{"compound": "PbSnO3/BaTiO3 interface, (001) orientation, at the in-plane lattice constant of SrTiO3", "method": "an ML model of a dielectric-dependent hybrid with spin–orbit coupling", "remark": "this method failed a lab check", "valence-band offset (PbSnO3 minus BaTiO3) [eV]": 0.27}
{"compound": "K3MoO5", "space_group": "I4/m, no. 87", "system": "Tl-on-Mo substitution (Tl_Mo)", "method": "ML-r2SCAN+rVV10 with HSE06 band edges", "remark": "further charges may be stable", "(0/−) CTL above the VBM [eV]": 2.30}
{"compound": "Ca2Pt2Cu", "space_group": "Immm", "system": "(123) surface", "method": "ML-r2SCAN meta-GGA", "WF [eV]": 3.28}
{"compound": "Ca2Sc3RuSn2", "space_group": "P4/mmm, no. 123", "method": "ML-r2SCAN meta-GGA", "plasma energy [eV]": 2.63}